Rough figures, taken from calculations and perturbed at random.

For the change in electron Schottky barrier height of B for Si in plane 1 (site 1, with 2 Ge and 2 Si as neighbours) at a contact of amorphous Ti0.50(Si,Ge)0.50 on Si0.5Ge0.5, sample 13, approximate HSE06 with spin–orbit coupling yields 0.0 eV.
For the Si₀.₄₆₈₇₅Ge₀.₅₃₁₂₅–Si₀.₆₂₅Ge₀.₃₇₅ heterointerface, (110) orientation, at the in-plane lattice constant of Si₀.₇₅Ge₀.₂₅, the approximate HSE06 with spin–orbit coupling conduction-band edge of Si₀.₆₂₅Ge₀.₃₇₅ above that of Si₀.₄₆₈₇₅Ge₀.₅₃₁₂₅ is -0.06 eV.
The value we adopt for the approximate HSE06 with spin–orbit coupling valence-band edge of In₀.₁₂₅Ga₀.₈₇₅As above that of In₀.₀₆₂₅Al₀.₉₃₇₅As₀.₉₃₇₅Sb₀.₀₆₂₅ of the In₀.₁₂₅Ga₀.₈₇₅As–In₀.₀₆₂₅Al₀.₉₃₇₅As₀.₉₃₇₅Sb₀.₀₆₂₅ heterointerface, (001) orientation, at the in-plane lattice constant of GaAs₀.₉₃₇₅P₀.₀₆₂₅ is 0.50 eV.
The conduction-band edge of Mo₀.₂₅W₀.₇₅Se₂ above that of PtTeSe obtained with approximate r²SCAN+rVV10 with HSE06 band edges for Mo0.25W0.75Se2 on PtTeSe is 0.85 eV.
We report the approximate r²SCAN energy of the highest-lying transition state in which the impurity atom moves for oxygen-vacancy-assisted migration of oxygen-site fluorine in monoclinic zirconium dioxide (q=+3) (remark: The guest and the vacancy have formal charges of one sign, so they may repel, and be kept together only by the definition) as 0.49 eV.
Based on approximate r²SCAN, the (0 0 1) in-plane migration barrier for Mo migration by the interstitial mechanism in SiC (P63mc, 4H, charge +1, unpaired electrons: 1) is estimated at 2.98 eV.
Result for Ca₂AsI(101̄4) on a RbAu(110) substrate, approximate r²SCAN+rVV10 with HSE06 band edges level, conduction-band edge of Ca₂AsI above that of RbAu: about 1.29 eV.
If you need the energy change on moving the impurity from the main interface site to the Ge site in the bulk of Si₀.₇₅Ge₀.₂₅ for Al substituting for Ge or Si at the Si₀.₇₅Ge₀.₂₅/Si(110) heterointerface (1.19×10¹⁴ per cm²) (remark: the alloy is an ordered stand-in), approximate r²SCAN gives 0.06 eV.
Here the work of separation W_sep for Rh(110) with a Co₂MnAl(110) overlayer is given by approximate r²SCAN+rVV10 as about 5.0 J/m2.
Within approximate HSE06, the association energy (isolated defects minus complex) for neutral pair from neutral constituents for a zinc–selenium defect pair (Zn_In–Se_P) in indium(III) phosphide comes to 1.7 eV.
Method: approximate r²SCAN; property: dopant segregation energy (interface minus Ge bulk); structure: the lithium interstitial defect at the interface formed by Si₀.₅Ge₀.₅ on the (001) face of germanium (1.55×10¹⁴ per cm²) (remark: the alloy is an ordered stand-in); value: -0.01 eV.
The association energy (isolated defects minus complex) for neutral pair from neutral constituents that approximate HSE06 assigns to Al on Zn's site next to Sn on Zn's site in wurtzite ZnO (P63mc) is 0.33 eV.
System: Cu2As on ZnO(0001) (remark: this method failed its lab check); functional: approximate r²SCAN with HSE06 band edges; hole Schottky barrier: 2.39 eV.
The predicted charge-state transition level (2+/+) referenced to the VBM for a vacancy–germanium defect pair (V_Al–Ge_Al) in aluminum nitride, using approximate r²SCAN, is 0.1 eV.
